Wherever a method is named below, the value is a machine-learned estimate of what it would give, not a calculation or measurement. Some random noise has been added.

ML-HSE06 puts the overall cluster binding energy (all species neutral, positive when more stable than the fully separated parts) for a complex of one vacancy and one B and three Be on adjoining lattice sites in diamond cubic Si (Fd$\bar{3}$m, #227) at 5.1 eV.
Question: For the Au-F pair (Au(Ge)–F(Ge)) in zinc-blende SiGe (ordered arrangement of the alloy atoms), what is the pair binding energy for neutral pair from neutral constituents (energy released on pairing) in ML-HSE06? Answer: 1.5 eV.
Modelling the defect in diamond cubic Si (Fd-3m) made by adding an extra Au atom between lattice sites to a vacancy with four P on neighbouring lattice sites (remark: all defects neutral) with ML-HSE06, one finds that the stepwise interstitial binding energy is about 4.2 eV.
The pair binding energy (positive = bound) for neutral pair from neutral constituents that ML-HSE06 assigns to H on Ge's site next to interstitial Pt in diamond-cubic Ge (Fd-3m) is 3.10 eV.
According to ML-HSE06, the binding energy (positive if they attract) (between neutral defects) for a Zn–Mo defect pair (Zn_i–Mo_i) in diamond cubic Si equals 1.2 eV.
At the ML-HSE06 level, the binding energy (positive if they attract) (between neutral defects) for the tungsten–zinc complex (W_Si–Zn_i) in diamond cubic elemental silicon (No. 227) is about 1.77 eV.
The value we adopt for the ML-HSE06 pair binding energy for neutral pair from neutral constituents (energy cost of separating the pair) of the arsenic-lanthanum pair (As_Si–La_Si) in zincblende Si₀.₅Ge₀.₅ (ordered alloy structure) is 1.3 eV.
